# A fitted model's guesses for materials that may not exist (not simulated directly)

Calculations on Co(0001) on a Sr-terminated SrZrO<sub>3</sub>(101) (orthorhombic perovskite type) substrate with ML-r2SCAN+rVV10 (remark: this method failed a lab check) yield a work of separation W<sub>sep</sub> of 1.27 J/m².